Approximate values from a learned model for known or invented materials (not first-principles results)

formula	functional	remark	W_sep [J m-2]
film of rhenium(0001) on carbon(110) (diamond type)	ML-r²SCAN+rVV10	this method failed a lab check	5.39
film of palladium(001) on V-terminated aluminium diboride-type vanadium diboride (0001)	ML-r²SCAN+rVV10	this method failed a lab check	5.50
film of tungsten(110) on scheelite-type calcium molybdate (001)	ML-r²SCAN+rVV10	this method failed a lab check	1.71
film of ruthenium(0001) on N-terminated ε-Fe2N-type ditantalum nitride (0001)	ML-r²SCAN+rVV10	this method failed a lab check	3.07
film of CuAu(101) on Al-terminated γ-LiAlO2-type lithium aluminate (101)	ML-r²SCAN+rVV10	this method failed a lab check	1.16
film of calcium(001) on rock salt-type barium oxide (001)	ML-r²SCAN+rVV10	this method failed a lab check	0.68
film of antimony(0001) on Zr-terminated orthorhombic perovskite-type strontium zirconate (101)	ML-r²SCAN+rVV10	this method failed a lab check	0.41
film of CuPd(110) on B-terminated aluminium diboride-type zirconium diboride (0001)	ML-r²SCAN+rVV10	this method failed a lab check	4.35
film of platinum(001) on carbon(0001) (graphite type)	ML-r²SCAN+rVV10	this method failed a lab check	0.61
film of lithium(110) on orthorhombic perovskite-type lanthanum scandate (100)	ML-r²SCAN+rVV10	this method failed a lab check	1.22
Tl(0001) on HfO2(001) (tetragonal zirconia structure)	ML-r²SCAN+rVV10	this method failed a lab check	0.43
film of iridium(111) on rock salt-type zirconium nitride (110)	ML-r²SCAN+rVV10	this method failed a lab check	4.14